Calculated results with some random noise added

crystal & symmetry & system & method & remark & E_bind (neutral pair from neutral constituents, positive if bound) [eV] \\
\hline
monoclinic HfO2 & P21/c & In on Hf's site next to Lu on Hf's site & approximate HSE06 & the host may rearrange around In_Hf–Lu_Hf(0) & 1.37 \\